Estimates, from a fitted model

Columns: ML-estimated lattice parameter c [Å]; ML-estimated volume per atom [Å³ per atom]; ML-estimated temperature of fusion [K]; ML-estimated Debye temperature [K]; ML-estimated thermal conductivity κ [W/(m K)]
gadolinium disilicide (I4/mmm) 7.59 18.61 1765 332 24
LaMgSbO (P4/nmm) 9.63 22.6 1892 304 3.4
Zr4CoB2P (I4/mcm) 7.18 15.12 2263 480 16
CeIrSn5 (P4/mmm) 9.73 24.3 1396 224 14
K3SeNS3 (R3c) 9.90 27.5 648 194 0.71
NaNi2BBr2O3 (R32) 18.90 17.11 1183 265 3.2
NaSrPrP2 (P-3m1) 8.56 26.3 1566 290 2.2
Mn(SiW)2 (P4/mbm) 3.604 13.46 2148 442 11
InCoTe (P6_3/mmc) 6.53 20.5 1102 246 3.3
TbNi2Pt5 (I4/mmm) 8.22 15.38 1857 269 30
Cs2MgF4 (I4/mmm) 15.24 19.08 985 250 1.2
Y7CuF12 (R-3) 13.48 15.82 1490 359 1.8
K6HgSe4 (P6_3mc) 7.97 33.2 1061 170 0.9
AuBrO (R-3) 8.83 20.9 646 156 2.2
Gd3Co29Si4P10 (P4/nmm) 5.48 12.13 1607 411 4.1
Ti3.97Zr1.03Sn3 (P63/mcm) 5.58 19.62 1891 329 4.6
NdMg2Cu8.9Al0.1 (P6_3/mmc) 16.45 14.67 1187 311 39
GdMg2Sn9 (P63/mmc) 12.78 25.5 815 202 15
YbMg2Pb (I4/mmm) 7.96 25.5 1087 199 18
Nb2AsN (P6_3/mmc) 10.93 13.76 2206 468 19
Ba2Mg3Cu9Sn7 (P-6) 7.87 20.4 1067 264 33
La0.9Dy0.1Ni4.1Mn0.91 (P6/mmm) 5.44 14.94 1456 316 18
Y0.97Sm0.03Sc0.88Sb (I4/mmm) 10.92 25.4 2172 291 9
Tm2TeO2 (I4/mmm) 12.57 18.53 2178 266 4.0
Fe0.96Mn0.04Pt (P4/mmm) 4.289 13.77 1811 313 59
KBeSb (P6_3/mmc) 9.40 27.4 1212 287 9
H5AuC6Se (P4_2/n) 6.19 12.34 534 197 2.2
Ce4Ge2S3O7 (I4_1/amd) 9.45 16.76 2051 355 2.6
ErMg5 (P6/mmm) 5.65 24.5 1012 321 30
SrP2Co3H2O10 (R-3m) 12.97 10.84 1297 472 2.6
Mn2FeTeO6 (R3) 15.84 11.25 1485 477 3.5
Dy2GaO2 (I4/mmm) 13.09 17.25 1863 315 10